compound, case, theory, remark, result
"La3Os/amorphous HfSiO4 interface, interfacial oxygen 4.5 nm⁻²", -, ML-r²SCAN, a learned potential made the glass, unrelaxed work of separation 2.44 J m⁻²
inverse perovskite Ba3SiO, "O_i, growth conditions most conducive to defect formation", ML-r²SCAN with HSE06 band edges, further charges may be stable, formation energy (EF = Eg/2) 0.82 eV